Within ML-r2SCAN, amorphous titanium-hafnium-lead-aluminum (51 at.% Ti, 28 at.% Hf, 15 at.% Pb and 6 at.% Al) (remark: a learned potential made the glass) is found to have a formation energy relative to the pure elements of 0.0 eV atom⁻¹.